{"compound": "Al2O3–Hf3Ta interface, with 7 O/nm² at the interface", "method": "ML-r²SCAN", "remark": "a learned potential made the glass; this method failed a lab check", "EWF [eV]": 3.5}
{"compound": "Mo3Si on amorphous HfSiO4", "method": "ML-r²SCAN", "remark": "a learned potential made the glass; this method failed a lab check", "EWF [eV]": 4.2}
{"compound": "HfO2–largely disordered Co3Zn interface, with 4.5 O/nm² at the interface", "method": "ML-r²SCAN", "remark": "a learned potential made the glass; this method failed a lab check", "EWF [eV]": 4.9}
{"compound": "ZrO2–TlCo interface", "method": "ML-r²SCAN", "remark": "a learned potential made the glass; this method failed a lab check", "EWF [eV]": 4.0}
{"compound": "ZrO2–crystalline Pd3V interface, with 7 O/nm² at the interface", "method": "ML-r²SCAN", "remark": "a learned potential made the glass; this method failed a lab check", "EWF [eV]": 5.3}
{"compound": "HfO2–Be3Tl interface", "method": "ML-r²SCAN", "remark": "a learned potential made the glass; this method failed a lab check", "EWF [eV]": 3.5}
{"compound": "Al2O3–crystalline Al3HfN4 interface, with 2 O/nm² at the interface", "method": "ML-r²SCAN", "remark": "a learned potential made the glass; this method failed a lab check", "EWF [eV]": 3.3}
{"compound": "Al2O3–TiOs interface", "method": "ML-r²SCAN", "remark": "a learned potential made the glass; this method failed a lab check", "EWF [eV]": 3.9}
{"compound": "Fe3Ir on amorphous Al2O3", "method": "ML-r²SCAN", "remark": "a learned potential made the glass; this method failed a lab check", "EWF [eV]": 4.6}
{"compound": "Al2O3–largely disordered Sr interface", "method": "ML-r²SCAN", "remark": "a learned potential made the glass; this method failed a lab check", "EWF [eV]": 3.2}
{"compound": "crystalline Hf3NbC4 on amorphous ZrO2 with 7 O/nm² between them", "method": "ML-r²SCAN", "remark": "a learned potential made the glass; this method failed a lab check", "EWF [eV]": 3.6}
{"compound": "crystalline HfTaC2 on amorphous ZrO2", "method": "ML-r²SCAN", "remark": "a learned potential made the glass; this method failed a lab check", "EWF [eV]": 3.8}
{"compound": "ZrO2–crystalline HfSc interface", "method": "ML-r²SCAN", "remark": "a learned potential made the glass; this method failed a lab check", "EWF [eV]": 3.5}
{"compound": "HfO2–largely disordered ReY interface, with 2 O/nm² at the interface", "method": "ML-r²SCAN", "remark": "a learned potential made the glass; this method failed a lab check", "EWF [eV]": 3.4}
{"compound": "crystalline W3Ru on amorphous ZrO2", "method": "ML-r²SCAN", "remark": "a learned potential made the glass; this method failed a lab check", "EWF [eV]": 4.1}
{"compound": "Ti3Au on amorphous SiO2", "method": "ML-r²SCAN", "remark": "a learned potential made the glass; this method failed a lab check", "EWF [eV]": 3.9}